| Crystal | Symmetry | System | Theory | Result |
|---|---|---|---|---|
| cubic V3Sn(100) deposited on HfOs(100) (Pm-3m) | - | - | ML-r²SCAN+rVV10 | contact potential -0.7 eV |
| C5H6N4 | P-1 | - | ML-r²SCAN + SOC | conduction spin splitting coefficient α 0.000 eV Å |
| Co2F2O | Ibam | - | ML-DFT-r2SCAN | gap slope with pressure -15 meV/GPa |
| BiFH2O2 | P21/m | - | ML-r²SCAN shifted to the HSE06 gap | refractive index at 589 nm 1.9 |
| Al4HfNb | F-43m | - | ML-DFT-r2SCAN | interband ε2 (1.5 eV) 23 |
| B14Ca11O32 | C2 | - | ML-DFT-HSE06 | birefringence 0.03 |
| AlN2Ta2Zr | P63/mmc | - | ML-DFT-r2SCAN | highest plasma frequency 4.4 eV |
| Ag3Al17Ge4Se2Te24 | P-42m | - | ML-r²SCAN+rVV10 | elastic constant (C33) 47 GPa |
| TiPdP | P-62m | - | ML-DFT-r2SCAN | resistivity times mean free path along best axis 25 ×10⁻¹⁶ Ω m² |
| BaO5PY | P-3 | - | ML-DFT-r2SCAN | density 4.8 g/cm³ |
| InPa2 | C2/m | - | ML-r²SCAN+rVV10 | formation energy with spin-orbit coupling -0.1 eV/atom |
| LaYGa6N8 | P3 | - | ML-r²SCAN + SOC | conduction spin splitting 0 meV |
| Ca2CoInSc4 | P3m1 | - | ML-DFT-r2SCAN | interband ε2 (1.5 eV) 17 |
| KS10Sn4Y | C2/m | - | ML-r²SCAN+rVV10 shifted to the HSE06 gap | birefringence at long wavelengths 0.12 |
| Ba2FeGeO6 | Fm-3m | - | ML-DFT-r2SCAN | mean field temperature 360 K |
| As5K2NaO10Zn | C2/c | - | ML-r²SCAN + SOC | valence spin splitting coefficient α 0.000 eV Å |
| AlNa3S3 | P21/c | - | ML-DFT-r2SCAN | vibrational free energy (200 K) 16 meV/atom |
| As15Ca4Cu5Ni11Rh4Si | P1 | - | ML-DFT-r2SCAN | volume 15 Å³ per atom |
| MgPt6Si3Sr2Ti | P1 | - | ML-DFT-r2SCAN | reflectance (650 nm) 52 % |
| CaO3Ti | R3c | at 300 K | ML-DFT-r2SCAN | four phonon percent of heat carrying phonons scattering 9 |
| HfZr3B8 | R3m | - | ML-DFT-r2SCAN | estimated band gap with spin-orbit coupling 0.0 eV |
| Hg3Bi2P4 | Pm | - | ML-r²SCAN+rVV10 | longitudinal sound speed 3.0 km/s |
| K6InS4 | P63mc | - | ML-r²SCAN+rVV10 | resistivity times mean free path along best axis 75 ×10⁻¹⁶ Ω m² |
| Al2BaO8Si2 | P-3c1 | - | ML-DFT-HSE06 | reflectance below the gap 0.048 |